# ML estimates for possibly hypothetical materials (not first-principles results)

According to ML-r2SCAN with HSE06 band edges, the ScIr/3C-SiC(100) interface (remark: this method failed a lab check) has an n-type barrier height of 0.39 eV. At the ML-r2SCAN+rVV10 level, C8H8BrNO4S in P-1 shows a hole effective mass of 7.5 m_e. According to ML-r²SCAN, a pair of Fe_Rh and Rh_Fe antisite defects in Rh2FeHf in Fm-3m (charge: 0) has an E_f (close antisite pair) of 0.38 eV. At the ML-r2SCAN+rVV10 with HSE06 band edges level, the YSi2(10-10) (P6/mmm)/BN(0001) (P6_3/mmc) interface (remark: this method failed a lab check) shows an n-type barrier height of 2.93 eV. According to ML-r2SCAN+rVV10 with HSE06 band edges, AlN(11-20) (P6_3mc) deposited on CoP2(010) (Pnnm) has a ΔE_v (film relative to the substrate) of -2.13 eV. According to ML-r2SCAN+U, AlInNi2O5(20-1) in P2_1 (from the bulk band edges) has an ionization potential (IP) of 6.08 eV. According to ML-r2SCAN+rVV10, FeMgY3(151) in Cmcm has an E_vac − E_F of 3.23 eV. At the ML-r2SCAN with HSE06 band edges level, Fe on Zn's site in Zn4SeS3 in R3m (remark: further charges may be stable) shows a (0/-1) acceptor level above the valence band of 2.61 eV. At the ML-r²SCAN level, a-Mn0.51W0.34Zn0.15 (remark: a learned potential made the glass) shows a density ρ of 11.65 g/cm3. At the ML-r²SCAN level, GdY5O8 in P2_1/m shows an E_f of -3.63 eV/atom. According to ML-r2SCAN+rVV10, MgAs4(100) (P4_12_12) on a Ba2ZnAs2(010) (Ibam) substrate (remark: this method failed a lab check) has an interfacial work of separation of 0.76 J/m^2. According to ML-r2SCAN+rVV10 with HSE06 band edges, the SrAg5(10-10) (P6/mmm)/Ca4Bi2O(001) (I4/mmm) interface (remark: this method failed a lab check) has an n-type barrier height of 0.70 eV.